Estimates from a network trained on simulations (not calculations).

The (11-20) surface of LaRuPd2Al4 (space group R-3m) was studied in an ML model of the study of adsorption in HSE06+D4 (starting from r2SCAN+rVV10's structures), where its adsorption energy of O by HSE06+D4 equals -2.01 eV.
The (001) surface plane of Ga<sub>7</sub>Nb<sub>7</sub>Ta<sub>7</sub>Hf<sub>8</sub>C<sub>14</sub> (space group P4/nmm) was studied in ML-RPBE, where its adsorption energy of OH by RPBE equals -0.45 eV.
The (10-10) surface plane of manganese nickel germanide Mn<sub>3</sub>Ni<sub>24</sub>Ge<sub>5</sub> (space group R-3m) was studied in ML-RPBE, where its adsorption energy of N by RPBE equals -0.45 eV.
The (111) surface plane of RhPdAuSn intermetallic (space group F-43m) was studied in ML-RPBE, where its adsorption energy of H by RPBE equals -0.13 eV.
Within ML-r2SCAN, the (110) surface plane of YMg<sub>2</sub>Ga<sub>2</sub> intermetallic (space group I4/mmm) is found to have an adsorption energy of H by r2SCAN of -0.46 eV.
Within an ML model of the study of adsorption in HSE06 (starting from r2SCAN's structures), the (111) surface plane of Nb<sub>2</sub>Cu<sub>3</sub>N<sub>3</sub>S (space group Pca2<sub>1</sub>) is found to have an adsorption energy of Cl by HSE06 of -1.50 eV.
Within an ML model of the study of adsorption in HSE06 (starting from r2SCAN+rVV10's structures), the (10-10) surface plane of Zr<sub>2</sub>Si<sub>3</sub>Ge<sub>5</sub>O<sub>20</sub> (space group P6<sub>3</sub>mc) is found to have an adsorption energy of CO by HSE06 of -0.86 eV.
The (112) surface plane of MnRu<sub>6</sub>Al intermetallic (space group P4/mmm) was studied in ML-r2SCAN, where its adsorption energy of CO by r2SCAN equals -2.20 eV.
Within an ML model of the study of adsorption in HSE06+D4 (starting from r2SCAN's structures), the (22-1) surface plane of Hf<sub>3</sub>GeMo<sub>3</sub>N<sub>10</sub> (space group P2<sub>1</sub>/c) is found to have an adsorption energy of CO by HSE06+D4 of -1.62 eV.
Within ML-r2SCAN, the (20-23) surface of Sr4Mg12InNi4Sn3 (space group P-6m2) is found to have an adsorption energy of H2O by r2SCAN of -0.85 eV.
Within ML-RPBE, the (211) surface of Ca4LaRu2ICl (space group I4/mcm) is found to have an adsorption energy of S by RPBE of -2.70 eV.
The (010) surface plane of lutetium gallium oxide LuGaO<sub>3</sub> (space group Pnma) was studied in an ML model of the study of adsorption in HSE06 (starting from r2SCAN's structures), where its adsorption energy of H by HSE06 equals 0.07 eV.